Surrogate-model predictions

ML-predicted r²SCAN+rVV10 run on P63/mmc Os(0001) on Pnma LaGaO3(110) (remark: this method failed a lab check: work of separation) finished: work of separation = 1.66 J/m²
ML-predicted r²SCAN+rVV10 run on Cr3Si (100) [Pm-3n]/Mo2GaC (10-10) [P63/mmc] finished: work of separation = 3.31 J/m²
ML-predicted r²SCAN+rVV10 run on LaRh2 (110) [Fd-3m]/HfSe3 (001) [P21/m] (remark: this method failed a lab check: work of separation) finished: work of separation = 1.96 J/m²
ML-predicted r²SCAN+rVV10 run on Ir (110) [Fm-3m]/ScPd3 (110) [Pm-3m] finished: work of separation = 5.39 J/m²
ML-predicted r²SCAN+rVV10 run on Ba3SiO5 (001) [I4/mcm]/SiO2 (100) [I-42d] finished: work of separation = 1.76 J/m²
ML-predicted r²SCAN+rVV10 run on Pm-3m TiTc(110) on I4/mcm Ta5Si3(110) finished: work of separation = 4.99 J/m²
ML-predicted r²SCAN+rVV10 run on RuAl (111) [Pm-3m]/SiTe2 (0001) [P-3m1] finished: work of separation = 2.87 J/m²
ML-predicted r²SCAN+rVV10 run on P63/mmc Zr(0001) on P63mc ZnO(11-20) (remark: this method failed a lab check: work of separation) finished: work of separation = 3.35 J/m²
ML-predicted r²SCAN+rVV10 run on NbTe4 (100) [P4/mcc]/Cu15Si4 (100) [I-43d] finished: work of separation = 1.22 J/m²
ML-predicted r²SCAN+rVV10 run on WSe2 (0001) [P63/mmc]/BaBiO3 (111) [C2/m] finished: work of separation = 0.32 J/m²
ML-predicted r²SCAN+rVV10 run on P-421c Pd4S(100) on P63mc InN(10-10) (remark: this method failed a lab check: work of separation) finished: work of separation = 2.38 J/m²
ML-predicted r²SCAN+rVV10 run on Ag (100) [Fm-3m]/NiSb (0001) [P63/mmc] finished: work of separation = 2.39 J/m²
ML-predicted r²SCAN+rVV10 run on PtSi (101) [Pnma]/CaAgP (10-10) [P-62m] (remark: this method failed a lab check: work of separation) finished: work of separation = 2.11 J/m²
ML-predicted r²SCAN+rVV10 run on In (001) [I4/mmm]/NaBr (110) [Fm-3m] (remark: this method failed a lab check: work of separation) finished: work of separation = 0.27 J/m²
ML-predicted r²SCAN+rVV10 run on WC (11-20) [P-6m2]/Ca2SiO4 (010) [Pnma] (remark: this method failed a lab check: work of separation) finished: work of separation = 1.7 J/m²
ML-predicted r²SCAN+rVV10 run on R-3m PdCoO2(01-15) on R-3c Zr3O(0001) finished: work of separation = 4.79 J/m²
ML-predicted r²SCAN+rVV10 run on F-43m Li2AgSb(110) on P4/nmm NdSF(001) finished: work of separation = 0.72 J/m²
ML-predicted r²SCAN+rVV10 run on Mg (0001) [P63/mmc]/HoRh (110) [Pm-3m] finished: work of separation = 1.91 J/m²
ML-predicted r²SCAN+rVV10 run on YCo5 (10-10) [P6/mmm]/Zr3O (11-23) [R-3c] finished: work of separation = 4.95 J/m²
ML-predicted r²SCAN+rVV10 run on LiTl (110) [Pm-3m]/CaMg2Sb2 (10-11) [P-3m1] (remark: this method failed a lab check: work of separation) finished: work of separation = 0.69 J/m²
ML-predicted r²SCAN+rVV10 run on ZnTe (111)B [F-43m]/AlSb (111)B [F-43m] finished: work of separation = 0.82 J/m²
ML-predicted r²SCAN+rVV10 run on Nb3Si2 (111) [P4/mbm]/TiAl3 (001) [I4/mmm] finished: work of separation = 3.41 J/m²
ML-predicted r²SCAN+rVV10 run on P63/mmc MgMoN2(0001) on P63/m Si3N4(10-10) finished: work of separation = 3.38 J/m²
ML-predicted r²SCAN+rVV10 run on F-43m BeTe(110) on Fm-3m Na2S(111) finished: work of separation = 0.23 J/m²